orthorhombic Au17 Ga1 In18 S36 (Amm2); ML-HSE; predicted band gap 1.35 eV
Cs3OsO5 (Cmcm); ML-HSE; predicted band gap 1.64 eV
monoclinic H5 K2 N1 (Cm); ML-DD-RSH-CAM with spin-orbit coupling; predicted band gap 6.75 eV
cubic C1 I6 Pb2 (Fm3̄m); ML-HSE; predicted band gap 1.95 eV
trigonal Ac3 Au2 Ga3 Ni2 O13 (P3̄m1); ML-HSE; predicted band gap 0.35 eV
MgThN2 (R-3m); ML-HSE; predicted band gap 2.52 eV
orthorhombic As2 Hg3 S1 Se5 (Pmn2₁); ML-G0W0 with spin-orbit coupling; predicted band gap 1.58 eV
orthorhombic Cd1 Ga2 Se4 (Cccm); ML-HSE; predicted band gap 2.17 eV
rhombohedral F12 Pu1 Sr2 W1 (R3̄); ML-HSE; predicted band gap 1.62 eV
LiAgGa2O4 (P-1); ML-HSE; predicted band gap 2.67 eV
orthorhombic Ba9 Si5 (Cmmm); ML-HSE; predicted band gap 0.00 eV
α-lithium ditellurite; ML-HSE; predicted band gap 4.41 eV
Ba5Zn(OH)S5Br (Pm); ML-HSE06+D3; predicted band gap 3.60 eV
cubic Au1 Mg1 Ti1 Zn1 (F4̄3m); ML-HSE; predicted band gap 0.00 eV
trigonal F6 Li2 Pd1 (P3̄1m); ML-HSE; predicted band gap 4.46 eV
tetragonal Fe1 Pt1 Si1 (P4/nmm); ML-HSE; predicted band gap 0.00 eV
monoclinic Mg5 O6 Sr1 (C2/m); ML-HSE; predicted band gap 5.30 eV
rhombohedral Ag1 F8 Na3 Rb4 (R3̄m); ML-HSE; predicted band gap 4.99 eV
monoclinic Ba2 Ge1 P2 (P2₁/c); ML-HSE; predicted band gap 0.96 eV
monoclinic Au1 Cu1 Se2 (C2/m); ML-HSE; predicted band gap 0.00 eV
orthorhombic Hg2 S1 Tb8 Te3 (Cmmm); ML-HSE (remark: 4f levels left out); predicted band gap 0.00 eV
monoclinic Cu2 Ga1 O4 Y1 (P2/m); ML-HSE; predicted band gap 2.53 eV
orthorhombic Ba11 N1 P6 Si1 (Cmce); ML-HSE; predicted band gap 0.42 eV
triclinic Mo3 O36 Os1 Sc17 (P1); ML-HSE; predicted band gap 1.69 eV
RbCrUO6 (P21/c); ML-DD-RSH-CAM with spin-orbit coupling; predicted band gap 5.13 eV
hexagonal Ag1 Ni1 P2 Sr2 (P6̄m2); ML-HSE; predicted band gap 0.00 eV
InNb2(PSe4)3 (R-3c); ML-HSE; predicted band gap 1.03 eV
rhombohedral cesium hexafluoroarsenate (CsAsF₆) (R3̄); an ML model of an optimally tuned hybrid with spin-orbit coupling; predicted band gap 11.26 eV
monoclinic Ag5 Cl18 In2 Mg1 (Cc); ML-G0W0 with spin-orbit coupling; predicted band gap 1.72 eV
Ga4Te5S (Cm); ML-HSE; predicted band gap 1.51 eV
Sc3SeBr7 (P3m1); ML-HSE; predicted band gap 3.48 eV
TlZnAsO4 (P21); ML-QSGW; predicted band gap 6.53 eV